Compound & Functional & Remark & Result \\
\hline
ReTc/a-ZrO₂ interface & ML-r2SCAN meta-GGA & a learned potential made the glass; this method failed a lab check & effective work function of the metal on the dielectric 4.22 eV \\
Ni₃Ge/InGaP₂(001) & ML-r2SCAN with HSE06 band edges & this method failed a lab check & φ_Bn 0.85 eV \\